Estimated by a model fitted to DFT

formula; symmetry; case; method; remark; result
3C-SiC; -; nearest-neighbor pair of a chromium atom at an interstitial site and tin in place of one silicon atom; ML-estimated HSE06; -; binding energy when E_F lies at the conduction band's bottom 0.06 eV
monoclinic ZrO2; -; Hf on Zr's site next to interstitial Fe; surrogate HSE06; -; binding energy of the neutral pair 0.04 eV
diamond cubic Si; Fd-3m; nearest-neighbour configuration of a single Ag atom replacing Si and S substituting for Si; ML-estimated HSE06; shallow levels aren't counted; 0/-1 charge-state transition energy above the VBM 0.94 eV
zinc-blende ZnS; -; complex of chlorine on the sulfur site and sodium on the zinc site; estimated HSE06; -; reaction energy gain for Cl_S(+1) + Na_Zn(-1) → Cl_S–Na_Zn(0) 0.87 eV
wurtzite GaN; -; nearest-neighbour pair of Mn at a site normally held by Ga and Y on the Ga sublattice; surrogate HSE06; -; binding energy (positive if they attract) (Mn_Ga(+2) + Y_Ga(0) → Mn_Ga–Y_Ga(+2)) 0.22 eV
GeO2; -; interstitial Al atom with charge +1, rutile; ML-estimated r2SCAN; -; migration barrier 1.26 eV
α-Al2O3; -; Ag_Al–V_Al complex with charge -5; ML-estimated HSE06; -; hopping barrier for long-range diffusion 2.31 eV
monoclinic HfO2; -; P at a site normally held by O as a nearest neighbour of one N atom in an interstitial position; ML-HSE06; shallow levels aren't counted; ε(0/-2) referenced to the valence band edge 3.43 eV
GaSb; F-43m; palladium migration by the interstitial mechanism, zinc-blende, charge 0; ML-HSE06; -; kinetic barrier to long-range diffusion 0.28 eV
tetragonal SrTiO3; I4/mcm, no. 140; vanadium at an interstitial site next to a substitutional magnesium impurity at the titanium site; ML-HSE06; -; association energy for Mg_Ti′′ + vanadium_i^{•••} → (Mg_Ti-vanadium_i)^{•} (> 0 is attractive) 0.62 eV
anatase TiO2; -; Hf substituting for Ti with N on the O sublattice as its nearest neighbour; ML-predicted HSE06; -; binding energy associated with Hf_Ti(0) + N_O(+7) → Hf_Ti–N_O(+7) -0.17 eV
germanium; -; interstitial Cr next to interstitial N; surrogate HSE06; -; pair binding energy for a Fermi level at the conduction band's bottom 1.52 eV